Surrogate-model predictions

1. tetragonal SrTiO3, Fe_Ti-Mg_Ti complex: ML-HSE06 binding energy, neutral complex from neutral partners 0.34 eV